Estimates from a network trained on simulations (not first-principles results)

With ML-DFT (r2SCAN), we obtain for EuTiO3Br (C2/m) (remark: without LO-TO splitting) an ω_max(Γ) of 723 cm^-1. Calculations on Ca3ZnS4 (P-43m) with ML-r2SCAN+rVV10 (remark: without LO-TO splitting) yield an ω_max(Γ) of 302 cm^-1. Calculations on CaTi4(AsO4)6 (R-3) with ML-DFT (r2SCAN) (remark: without LO-TO splitting) yield an ω_max(Γ) of 1022 cm^-1. With ML-DFT (r2SCAN), we obtain for Li3In3Se2S4 (C2/m) (remark: without LO-TO splitting) an ω_max(Γ) of 361 cm^-1. Calculations on Ba2Tl2ZnSiTe7 (Ibam) with ML-r2SCAN+rVV10 (remark: without LO-TO splitting) yield an ω_max(Γ) of 358 cm^-1. With ML-DFT (r2SCAN), we obtain for NaZnAgHgBr4 (P1) (remark: without LO-TO splitting) an ω_max(Γ) of 250 cm^-1. With ML-r2SCAN+U, we obtain for Sr2PaMnAsP4O17 (P-1) (remark: without LO-TO splitting) an ω_max(Γ) of 1168 cm^-1. With ML-r2SCANh, we obtain for Te3Se (P3121) (remark: without LO-TO splitting) an ω_max(Γ) of 169 cm^-1.